Predictions of a model fitted to DFT for materials that may not exist

Task: estimate the ML-r²SCAN result for Ag3F8Ti (C222).
Answer: heat of formation -2.22 eV per atom

Task: estimate the ML-optB86b-vdW result for As3GaS2Se3Tl (P-42m).
Answer: heat of formation -0.23 eV per atom

Q: What does ML-r2SCAN+rVV10 give for BiK2O6Ta (P2221)?
A: The heat of formation is -2.13 eV per atom.

Q: What does ML-r2SCAN+rVV10 give for Mn3O8Pb2 (R-3m)?
A: The heat of formation is -1.79 eV per atom.